Values estimated by a neural network (not calculations)

With ML-r2SCAN, we obtain for amorphous yttrium-gallium-tellurium (30 at.% Y, 18 at.% Ga and 52 at.% Te) (remark: a learned potential made the glass) a dielectric constant κ (static) of 19.2.
With ML-r2SCAN, we obtain for the (100) surface of lithium gold oxide (LiAuO2) in P21/c, monoclinic a valence band maximum below the vacuum level of 5.33 eV.
Calculations on a Zn(0001)/orthorhombic perovskite-structured CaTiO3(001) stack with ML-r2SCAN+rVV10 with HSE06 band edges yield a Schottky barrier height for electrons of 0.25 eV.
With ML-r2SCAN with HSE06 band edges, we obtain for Nb on Ti's site in TiSiO4 in F-43m (in the growth that favours it most) (remark: further charges may be stable) a defect formation energy at mid-gap of 0.38 eV.
With ML-r2SCAN with HSE06 band edges, we obtain for YB2 in contact with InP(001) (remark: this method failed a lab check) a Schottky barrier height for electrons of 0.16 eV.
Calculations on a-Si29.2Sc8.2O46.3N16.3 with ML-r2SCAN (remark: a learned potential made the glass) yield a predicted bandgap with tail states of 3.29 eV.
Calculations on the trigonal SiO2(01-11)/orthorhombic BaTiO3(010) interface with ML-r2SCAN+rVV10 with HSE06 band edges yield a valence band offset E_v(film) − E_v(substrate) of -1.29 eV.
With ML-r2SCAN, we obtain for LaIrBiO in P4/nmm a Drude plasma frequency of 3.31 eV.